formula & symmetry & theory & elastic constant (C11) [GPa] \\
\hline
ScSn$_5$ & P$\bar{1}$, No. 2 & ML-r²SCAN & 86 \\